These calculated values have been blurred a little, so none is exact

With approximate hybrid DFT (HSE06), we obtain for the Ti_Hf-Si_Hf associate in polar orthorhombic hafnium dioxide (Pca21) (remark: the host may rearrange around Si_Hf–Ti_Hf(+2)) a pair binding energy ((Si_Hf-Ti_Hf)•• from Si_Hf• + Ti_Hf•, > 0 is attractive) of 0.04 eV.
Calculations on Al on Si's site next to Sc on Si's site in 4H-SiC (P63mc) with approximate hybrid DFT (HSE06) yield a pair binding energy ((Al_Si-Sc_Si)× from Al_Si× + Sc_Si×, > 0 is attractive) of 0.07 eV.
With approximate hybrid DFT (HSE06), we obtain for the C_Si-B_Si associate in beta-trisilicon tetranitride a (0/−) thermodynamic transition level above the valence band edge of 1.27 eV.
With approximate hybrid DFT (HSE06), we obtain for the La_Zr-Hf_Zr associate in monoclinic zirconium oxide (P21/c) a pair binding energy ((Hf_Zr-La_Zr)′ from Hf_Zr× + La_Zr′, > 0 is attractive) of -0.28 eV.
With approximate hybrid DFT (HSE06), we obtain for the N_O-F_O associate in ordered Hf0.5Zr0.5O2 (Pc) (ordered alloy phase) a (2+/0) thermodynamic transition level below the conduction band edge of 3.59 eV.
With approximate hybrid DFT (HSE06), we obtain for the Ni_i-C_Si associate in c-elemental silicon a pair binding energy ((C_Si-Ni_i)× from C_Si× + Ni_i×, > 0 is attractive) of 0.17 eV.
With approximate hybrid DFT (HSE06), we obtain for the H_i-N_O associate in sapphire (aluminium oxide) a pair binding energy ((N_O-H_i)•• from N_O• + H_i•, > 0 is attractive) of 0.42 eV.
With approximate hybrid DFT (HSE06), we obtain for the Li_Ga-Ca_Ga associate in wurtzite gallium(III) nitride (P63mc) (remark: the host may rearrange around Ca_Ga–Li_Ga(0)) a (0/2−) thermodynamic transition level below the conduction band edge of 1.44 eV.
Calculations on the Sn_C-Al_C associate in C (carbon) (Fd-3m) with approximate hybrid DFT (HSE06) yield a pair binding energy (neutral pair from neutral constituents, > 0 is attractive) of 0.75 eV.